Surrogate-model predictions

Formula, Method, Remark, Interfacial work of separation [J/m²]
P4/mmm TiAlN2 (110) [rock salt (100)] on top of Pm-3m Ni3Si (110), ML-predicted r2SCAN+rVV10, -, 3.03
Pm-3m YAg (100) on top of Fm-3m LaSb (100), ML-predicted r2SCAN+rVV10, -, 1.6
R32 Ni3Se2(10-11) on P63/mmc YCuO2(11-22), ML-predicted r2SCAN+rVV10, this method failed a lab check: work of separation, 0.85
Fm-3m Ag (100) on top of I4122 CdAs2 (110), ML-predicted r2SCAN+rVV10, this method failed a lab check: work of separation, 1.16
Pnma ZrGe(010) on P4/mmm TaRu(101), ML-predicted r2SCAN+rVV10, -, 3.54
Pnma PtSi (100) on top of P63/mmc YSF (0001), ML-predicted r2SCAN+rVV10, this method failed a lab check: work of separation, 0.8
P63/mmc Zr (0001) on top of P-3m1 Sb2Te (0001), ML-predicted r2SCAN+rVV10, -, 1.95
P63/mmc Zr (10-10) on top of P6/mmm SrPd5 (0001), ML-predicted r2SCAN+rVV10, -, 5.01
Pm-3m ErMg (100) on top of C2/c GdNbO4 (110), ML-predicted r2SCAN+rVV10, this method failed a lab check: work of separation, 1.97
CoAl(110) on AlF3(01−12) (rhombohedral trifluoride structure), ML-predicted r2SCAN+rVV10, this method failed a lab check: a work of adhesion's change between two substrates, 0.45
P42/mnm GeO2 (100) on top of R-3m Ca2PI (10-14), ML-predicted r2SCAN+rVV10, -, 1.04
Ia-3 Dy2O3 (110) on top of Ia-3 Ho2O3 (110), ML-predicted r2SCAN+rVV10, -, 2.81
Immm Nb3B4(101) on P63/mmc Co(10-10), ML-predicted r2SCAN+rVV10, -, 4.14
R-3m PtCoO2 (0001) on top of P63/mmc V2AlC (0001), ML-predicted r2SCAN+rVV10, -, 8.2
P213 RhSi (111) on top of R-3m YOF (01-12), ML-predicted r2SCAN+rVV10, this method failed a lab check: work of separation, 1.33
Fddd TiSi2 (111) on top of C2/m Y2Si2O7 (010), ML-predicted r2SCAN+rVV10, this method failed a lab check: work of separation, 1.31
Pnma NdScO3 (100) on top of P-4m2 Si3Ge (112) [diamond structure (110)], ML-predicted r2SCAN+rVV10, -, 1.93
Cmce Ga (111) on top of Pnma BaCO3 (001), ML-predicted r2SCAN+rVV10, this method failed a lab check: work of separation, 0.46
Hf (0001)/CuAl2-structured Ta2Si (112), ML-predicted r2SCAN+rVV10, "this method has passed no lab check, and failed one on pairs that react", 4.31
Pnma Cr3C2 (001) on top of C2/m Gd3BiO3 (100), ML-predicted r2SCAN+rVV10, this method failed a lab check: work of separation, 2.59
Fm-3m Co (110) on top of Fd-3m HfW2 (110), ML-predicted r2SCAN+rVV10, -, 5.13
I41/amd Sn(110) on P42/nmc ZrO2(001), ML-predicted r2SCAN+rVV10, this method failed a lab check: work of separation, 0.46
F-43m BAs (110) on top of R-3m B6As (10-11), ML-predicted r2SCAN+rVV10, -, 2.24
Fm-3m ThP (100) on top of Immm V3B4 (001), ML-predicted r2SCAN+rVV10, -, 3.49